Estimates, from a fitted model

# ML-estimated band-gap energy [eV]; ML-estimated melting point [K]
P0.9As0.1I3 2.3, 369
LiNb0.89Ta0.11O3 3.9, 1482
K2MgSb2Se5 1.6, 914
GaCuSiSe4 2.4, 1168
Zn(SbS2)2 1.8, 846
Gd0.8Nd1.2O3 5.0, 2399
BaCaTbCu3S5 1.9, 1497
NF3 (space group P213) 9.3, 82.9